Estimated by a model fitted to DFT

formula, space group, case, theory, remark, result
diamond-cubic germanium, "Fd-3m, #227", complex of a Zn substitutional and a Te substitutional (Zn_Ge–Te_Ge), estimated DFT-HSE06, -, pairing energy for neutral pair from neutral constituents (positive = bound) 2.95 eV
α-calcium difluoride, -, complex of Na in an interstitial position and a substitutional Sb impurity at the Ca site (Na_i–Sb_Ca), ML-estimated DFT-HSE06, shallow levels aren't counted, trap level E_t − E_v (2−/0) 8.06 eV
BN (boron nitride), "F-43m, #216", complex of Be in an interstitial position and a substitutional Ti impurity at the B site (Be_i–Ti_B), ML-DFT-HSE06, -, pairing energy for E_F at the CBM (positive = bound) 1.79 eV
alpha-gallium mononitride, -, complex of the N vacancy and a substitutional Y impurity at the Ga site (V_N–Y_Ga), surrogate DFT-HSE06, shallow levels aren't counted, trap level E_t − E_v (1−/0) 3.1 eV
wurtzite ZnO, P63mc, Br on O's site next to Mg on Zn's site, ML-predicted DFT-HSE06, -, pairing energy for (Br_O-Mg_Zn)¹⁺ formed from Br_O¹⁺ + Mg_Zn⁰ (positive = bound) -0.09 eV
elemental silicon-I, -, complex of Cl in an interstitial position and a B substitutional (Cl_i–B_Si), ML-DFT-HSE06, -, pairing energy for (B_Si-Cl_i)⁰ formed from B_Si¹⁻ + Cl_i¹⁺ (positive = bound) 0.77 eV
rutile TiO2, P42/mnm, P on Ti's site next to interstitial Ti, ML-estimated DFT-HSE06, shallow levels aren't counted, trap level E_t − E_v (1+/2+) 2.89 eV
β-gallium sesquioxide, "C2/m, #12", complex of a substitutional Li impurity at the Ga site and a substitutional B impurity at the Ga site (Li_Ga–B_Ga), ML-predicted DFT-HSE06, -, pairing energy for (B_Ga-Li_Ga)¹⁺ formed from B_Ga⁰ + Li_Ga¹⁺ (positive = bound) 0.65 eV
hafnon (hafnium(IV) silicate), -, complex of a substitutional La impurity at the Hf site and a substitutional Al impurity at the Hf site (La_Hf–Al_Hf), ML-predicted DFT-HSE06, shallow levels aren't counted, trap level E_t − E_v (0/1+) 0.18 eV
alpha-aluminum(III) oxide, -, complex of Cr in an interstitial position and a substitutional Ti impurity at the Al site (Cr_i–Ti_Al), ML-DFT-HSE06, shallow levels aren't counted, trap level E_t − E_v (3+/4+) 1.13 eV
4H-SiC, P63mc, O on C's site next to interstitial K, ML-predicted DFT-HSE06, shallow levels aren't counted, trap level E_t − E_v (1−/1+) 3.13 eV
ferroelectric orthorhombic hafnium(IV) oxide, -, complex of Cr in an interstitial position and a substitutional As impurity at the O site (Cr_i–As_O), ML-DFT-HSE06, shallow levels aren't counted, trap level E_t − E_v (2+/3+) 2.08 eV
C, Fd-3m, Sr on C's site next to interstitial C, ML-estimated DFT-HSE06, shallow levels aren't counted, trap depth E_c − E_t (1+/2+) 3.69 eV
wurtzite BeO, P63mc, N on O's site next to interstitial H, ML-DFT-HSE06, shallow levels aren't counted, trap level E_t − E_v (2−/0) 7.39 eV
cubic Y2O3, Ia-3, Mg on Y's site next to N on O's site, surrogate DFT-HSE06, shallow levels aren't counted, trap level E_t − E_v (3+/4+) 0.31 eV
tetragonal zirconium(IV) oxide, "P42/nmc, #137", "As_i diffusion, +5 charge state", ML-DFT-HSE06, -, migration barrier 2.65 eV
orthorhombic yttrium(III) fluoride, "Pnma, #62", "vacancy-mediated Se diffusion on the F sublattice, neutral", ML-predicted DFT-HSE06, -, migration barrier 1.38 eV
Si2N2O (disilicon dinitride oxide), "Cmc21, #36", complex of Na in an interstitial position and a substitutional Re impurity at the Si site (Na_i–Re_Si), ML-predicted DFT-HSE06, shallow levels aren't counted, trap level E_t − E_v (2+/3+) 0.45 eV
cuprite red copper oxide, "Pn-3m, #224", "W_i diffusion, neutral", estimated DFT-r2SCAN, -, migration barrier 0.85 eV
rutile SnO2, P42/mnm, Cl on O's site next to Sb on Sn's site, surrogate DFT-HSE06, -, pairing energy for E_F at the VBM (positive = bound) -0.73 eV
rock-salt titanium(III) nitride, "Fm-3m, #225", vacancy-mediated P diffusion on the N sublattice, ML-predicted DFT-r2SCAN, -, migration barrier 3.94 eV
zinc-blende ZnS, "F-43m, #216", complex of a substitutional Te impurity at the S site and a substitutional In impurity at the Zn site (Te_S–In_Zn), ML-DFT-HSE06, -, pairing energy for E_F at the CBM (positive = bound) -0.11 eV
GaSb, F-43m, "Sr migration by the vacancy mechanism, zinc-blende, on Ga's site, paired with a vacancy of Ga, charge -2", estimated DFT-r2SCAN, -, migration barrier 2.19 eV
zinc-blende CdTe, F-43m, Ag on Cd's site next to Sn on Cd's site, ML-DFT-HSE06, -, pairing energy for (Ag_Cd-Sn_Cd)¹⁻ formed from Ag_Cd¹⁻ + Sn_Cd⁰ (positive = bound) 0.11 eV
alpha-quartz silicon(IV) oxide, "P3221, #154", complex of a substitutional P impurity at the O site and a substitutional Ag impurity at the Si site (P_O–Ag_Si), ML-estimated DFT-HSE06, -, pairing energy for (Ag_Si-P_O)¹⁻ formed from Ag_Si¹⁻ + P_O⁰ (positive = bound) 5.28 eV
bixbyite scandium sesquioxide, "Ia-3, #206", "vacancy-mediated La diffusion on the Sc sublattice, -3 charge state", surrogate DFT-HSE06, -, migration barrier 2.97 eV
InGaZnO4, P2/m, "P migration by the interstitial mechanism, ordered crystalline, charge +3", surrogate DFT-HSE06, -, migration barrier 1.78 eV
zinc-blende gallium monoarsenide, -, complex of a substitutional Mn impurity at the Ga site and a substitutional B impurity at the Ga site (Mn_Ga–B_Ga), ML-estimated DFT-HSE06, shallow levels aren't counted, trap level E_t − E_v (1−/0) 0.35 eV
ZnTe, F-43m, Cl on Te's site next to Ga on Te's site, ML-predicted DFT-HSE06, shallow levels aren't counted, trap level E_t − E_v (1+/2+) 0.01 eV
rutile germanium(IV) oxide, "P42/mnm, #136", complex of a Ge self-interstitial and Be in an interstitial position (Ge_i–Be_i), surrogate DFT-HSE06, -, pairing energy for (Be_i-Ge_i)⁰ formed from Be_i²⁺ + Ge_i⁰ + 2 e⁻ (positive = bound) 1.93 eV
zinc-blende aluminium arsenide, "F-43m, #216", "vacancy-mediated Cl diffusion on the As sublattice, +1 charge state", ML-predicted DFT-HSE06, -, migration barrier 2.6 eV
2H-aluminium nitride, -, complex of O in an interstitial position and a substitutional Mg impurity at the Al site (O_i–Mg_Al), estimated DFT-HSE06, -, pairing energy for E_F at the CBM (positive = bound) -0.73 eV